Machine-learning estimates, not calculations

| Crystal | Theory | Remark | Result |
|---|---|---|---|
| Ar(111) with a La4Ti3O12(0001) overlayer | estimated r2SCAN+rVV10 | - | work per unit area to separate the interface into two free surfaces 0.17 J m⁻² |
| LaSn3(110) with a ScPt3(100) overlayer | estimated r2SCAN+rVV10 | - | work per unit area to separate the interface into two free surfaces 2.95 J m⁻² |
| LaAsTe(001) with a LaRh(010) overlayer | estimated r2SCAN+rVV10 | this method failed a lab check: work of separation | work per unit area to separate the interface into two free surfaces 1.3 J m⁻² |
| AlP(111)A with a MgTe(10-10) overlayer | estimated r2SCAN+rVV10 | - | work per unit area to separate the interface into two free surfaces 0.63 J m⁻² |
| LiF(100) with a PmPo(100) overlayer | estimated r2SCAN+rVV10 | this method failed a lab check: work of separation | work per unit area to separate the interface into two free surfaces 0.27 J m⁻² |
| CoGe(100) with a HfIr3(111) overlayer | estimated r2SCAN+rVV10 | - | work per unit area to separate the interface into two free surfaces 3.98 J m⁻² |
| K2HgO2(001) with a SrP(10-10) overlayer | estimated r2SCAN+rVV10 | - | work per unit area to separate the interface into two free surfaces 0.52 J m⁻² |
| I4/mmm ZrAl3(001) on Amm2 BaTiO3(100) | estimated r2SCAN+rVV10 | this method failed a lab check: work of separation | work per unit area to separate the interface into two free surfaces 2.41 J m⁻² |
| Ag3PS4(010) with a PtIn2(110) overlayer | estimated r2SCAN+rVV10 | this method failed a lab check: work of separation | work per unit area to separate the interface into two free surfaces 0.85 J m⁻² |
| LaZn5(0001) with a Tb(10-10) overlayer | estimated r2SCAN+rVV10 | - | work per unit area to separate the interface into two free surfaces 2.69 J m⁻² |
| Pbam Ru5Si3(010) on P63/mcm Hf5Si3(10-10) | estimated r2SCAN+rVV10 | - | work per unit area to separate the interface into two free surfaces 4.95 J m⁻² |
| P4/mbm Hf3Si2(111) on Pm-3m NbIr3(100) | estimated r2SCAN+rVV10 | - | work per unit area to separate the interface into two free surfaces 5.28 J m⁻² |
| R-3m Bi2Te3(0001) on R-3 MgTiO3(0001) | estimated r2SCAN+rVV10 | - | work per unit area to separate the interface into two free surfaces 0.35 J m⁻² |
| I41md TaP(103) on P63/mmc Re(10-11) | estimated r2SCAN+rVV10 | - | work per unit area to separate the interface into two free surfaces 4.44 J m⁻² |
| Ta2GaC(0001) with a Hf5Ge3(10-10) overlayer | estimated r2SCAN+rVV10 | - | work per unit area to separate the interface into two free surfaces 4.49 J m⁻² |
| Ti3Al(0001) with a Th(100) overlayer | estimated r2SCAN+rVV10 | - | work per unit area to separate the interface into two free surfaces 2.98 J m⁻² |
| LaS(100) with a NdS(100) overlayer | estimated r2SCAN+rVV10 | - | work per unit area to separate the interface into two free surfaces 1.64 J m⁻² |
| I-42d SiO2(110) on R-3 SbI3(10-11) | estimated r2SCAN+rVV10 | - | work per unit area to separate the interface into two free surfaces 1.07 J m⁻² |
| NiSb2(101) with a ThP(100) overlayer | estimated r2SCAN+rVV10 | - | work per unit area to separate the interface into two free surfaces 1.4 J m⁻² |
| R-3m SrSn2As2(0001) on Pm-3m ScRh3(111) | estimated r2SCAN+rVV10 | - | work per unit area to separate the interface into two free surfaces 1.95 J m⁻² |
| Ti5Te4(110) with a Pd3S(111) overlayer | estimated r2SCAN+rVV10 | - | work per unit area to separate the interface into two free surfaces 1.79 J m⁻² |
| CsPbCl3(100) with a BAs(110) overlayer | estimated r2SCAN+rVV10 | - | work per unit area to separate the interface into two free surfaces 0.36 J m⁻² |
| In(101) on ThO2(111) (fluorite structure) | estimated r2SCAN+rVV10 | this method failed a lab check: a work of adhesion's change between two substrates | reversible work per unit area to separate the interface into two free surfaces 0.54 J m⁻² |
| FeAl3Si2(110) with a Ta3B2(110) overlayer | estimated r2SCAN+rVV10 | - | work per unit area to separate the interface into two free surfaces 3.97 J m⁻² |